Approximate values: calculated results with some random noise added.

With approximate r2SCAN with hybrid band edges, the conduction band discontinuity ΔE_c (positive if higher in the insulator) for an a-Ga0.7Zr0.3O1.65/GaN stack (remark: a learned potential made the glass; this method failed a lab check: barrier for electrons) is about 0.91 eV.
Going by approximate DFT (r2SCAN), the ΔG_seg (bulk → GB) for the Au host with Cl solute at T = 400 K should be -0.47 eV.
For MgI2/ZrSe2 bilayer (remark: this method failed a lab check: barrier for holes), we find the approximate r2SCAN+rVV10 with HSE06 band edges valence band discontinuity ΔE_v (positive if higher in the bottom layer) to be about 1.25 eV.
Entry for an oxygen–silicon divacancy in quartz (silica) (P3_221): approximate PBE0 association energy (> 0 is attractive) for V_O (q = 0) + V_Si (q = -1) → (V_O-V_Si) (q = -1) = about 5.8 eV.
Within the approximate hybrid DFT (HSE06) approximation, the migration energy (E_m) for three-dimensional transport for Si migration by the interstitial mechanism in CdTe (F-43m, zinc-blende, charge +2) takes the value about 0.42 eV.
In the case of Sn substituting for Al or Ga at the AlN/GaN(0001) interface (2.85×10¹⁴ cm⁻²), the interface segregation energy with respect to a bulk-like site in GaN from approximate hybrid DFT (HSE06) is about 0.13 eV.
If you need the (+/0) level relative to the valence band maximum for a germanium–silicon divacancy in zinc blende SiGe (modeled as an ordered alloy) (remark: v_Ge–v_Si(0) can rearrange into a lower defect; v_Ge–v_Si can rearrange into a lower defect), approximate DFT (r2SCAN) gives about -0.07 eV.
In this work, the partitioning energy (bulk Ge minus bulk Si) for substitutional Bi on Ge or Si sites at the Ge/Si(110) interface (1.59×10¹⁴ cm⁻²) at the approximate hybrid DFT (HSE06) level is -0.10 eV.
Modelling a complex of tin incorporated on the hafnium sublattice and tantalum incorporated on the hafnium sublattice in monoclinic hafnia (remark: some electrons of Sn_Hf–Ta_Hf(-3) may be the host's own) with approximate PBE0, one finds that the association energy (> 0 is attractive) for Sn_Hf (q = -2) + Ta_Hf (q = -1) → (Sn_Hf-Ta_Hf) (q = -3) is about -0.34 eV.
